At the ML-r2SCAN level, Fe13Ga3 (Pm-3m) shows a largest atomic moment of 2.9 μB. At the ML-r2SCAN+rVV10 level, HgLa4SbAs2P3 (I4/mmm) shows an interband ε2 (1.5 eV) of 9. According to ML-r2SCAN, Hf2Sc4Al3Ge3 (P63mc) has a longitudinal sound speed of 5.6 km/s. At the ML-r2SCAN level, Rh5Ta2Ti (Pbam) shows a states at the Fermi level of 0.60 per eV per atom. According to ML-r2SCAN shifted to the HSE06 gap, langbeinite-type Be3Ca2Rb2F12 has an efficiency of an ideal solar cell 0.5 μm thick by direct absorption of 0 %. At the ML-r2SCAN+U shifted to the HSE06 gap level, Fe4CaSrO8 (I4/mcm) shows an onset of direct absorption at 10 per μm of 4.2 eV. According to ML-r2SCAN, NpLaBN (P-42m) has an interband ε2 (0.75 eV) of 34. According to ML-r2SCAN, YSr3N3 (P21/c) has an elastic constant (C11) of 109 GPa.